# Machine-learning estimates

[ML-r²SCAN] Ti9W2O24 (space group C2), neutral W vacancy, W-rich: defect formation energy = 13.65 eV
[ML-r²SCAN] orthorhombic SrZnAl3 (space group Cmcm, No. 63), neutral missing aluminum atom, in the aluminum-rich limit: defect formation energy = 1.25 eV
[ML-r²SCAN] Y5PtSb2 (space group Pnma), neutral Sb vacancy, Sb-rich: defect formation energy = 4.26 eV
[ML-r²SCAN] orthorhombic CaNiAl2 (space group Cmcm, No. 63), neutral missing calcium atom, in the calcium-rich limit: defect formation energy = 2.74 eV
[ML-r²SCAN] TaAl2IrO7 (space group P3m1), neutral O vacancy, O-rich: defect formation energy = 4.53 eV
[ML-r²SCAN] tetragonal CaAg2Zn4 (space group I4/mmm, No. 139), neutral missing zinc atom, in the zinc-rich limit: defect formation energy = 0.64 eV
[ML-r²SCAN] Ac3NbO7 (space group Cmcm), neutral Ac vacancy, Ac-rich: defect formation energy = 11.88 eV
[ML-r²SCAN] Au5Ga2 (space group C2/c), neutral Ga vacancy, Ga-rich: defect formation energy = 0.53 eV
[ML-r²SCAN] grossular (Ca3Al2Si3O12), neutral missing calcium atom, in the calcium-rich limit: defect formation energy = 10.90 eV
[ML-r²SCAN] cubic Ru5Al8 (space group I-43m, No. 217), neutral missing aluminum atom, in the aluminum-rich limit: defect formation energy = 2.27 eV
[ML-r²SCAN] Pa3Ti4VNi3Pt (space group R3m), neutral V vacancy, V-rich: defect formation energy = 1.54 eV
[ML-r²SCAN] cubic TiMg2 (space group Fm-3m, No. 225), neutral missing magnesium atom, in the magnesium-rich limit: defect formation energy = 1.08 eV
[ML-r2SCAN+rVV10] rhombohedral Nb3SbS2 (space group R-3m, No. 166), neutral missing niobium atom, in the niobium-rich limit: defect formation energy = 0.84 eV
[ML-r²SCAN] cubic Ca3YPd4 (space group Im-3m, No. 229), neutral missing calcium atom, in the calcium-rich limit: defect formation energy = 2.06 eV
[ML-r²SCAN] Sr4SnSe3 (space group I4/mmm), neutral Sr vacancy, Sr-rich: defect formation energy = 3.46 eV
[ML-r²SCAN] VMo5B4 (space group P4/m), neutral Mo vacancy, Mo-rich: defect formation energy = 2.59 eV
[ML-r2SCAN+rVV10] orthorhombic Na2Si2S5 (space group Cmcm, No. 63), neutral missing sodium atom, in the sodium-rich limit: defect formation energy = 3.83 eV
[ML-r²SCAN] orthorhombic barium zinc fluoride (space group Cmc21, No. 36), neutral missing zinc atom, in the zinc-rich limit: defect formation energy = 7.73 eV
[ML-r²SCAN] monoclinic NdCa2Pd2Si4 (space group C2/m, No. 12), neutral missing calcium atom, in the calcium-rich limit: defect formation energy = 3.42 eV
[ML-r²SCAN] orthorhombic Sr5(YO3)3F (space group Pnma, No. 62), neutral missing yttrium atom, in the yttrium-rich limit: defect formation energy = 12.73 eV
[ML-r²SCAN] BiLa(BO3)2 (space group C2), neutral O vacancy, O-rich: defect formation energy = 4.62 eV
[ML-r²SCAN] DySi4N6 (space group Cmcm), neutral N vacancy, N-rich: defect formation energy = 4.14 eV
[ML-r2SCAN+U] CaCdCo(PO4)2 (space group P-1), neutral O vacancy, O-rich: defect formation energy = 4.73 eV
[ML-r²SCAN] cubic La8N7 (space group Fm-3m, No. 225), neutral missing nitrogen atom, in the nitrogen-rich limit: defect formation energy = 3.32 eV